Estimates, from a fitted model

# ML-estimated refractive index; ML-estimated bulk modulus [gigapascals]; ML-estimated volume per atom V₀ [Å³/atom]
Sm4Ti3O12 [#148] is 2.31 179 11.99
Y2FePbO5 [#14] is 2.26 116 13.89
Sr(BrO3)2 is 1.69 31.9 16.37
Na0.94Ag0.06F is 1.31 47.5 12.89
KAlCO4 is 1.50 44.8 14.26
Rb3AsSe3 is 2.00 14.4 35.6
Sr2C2O4 [#14] is 1.68 57 14.51
LiTa0.99Nb0.01Bi0.0165O3 is 2.16 138 10.64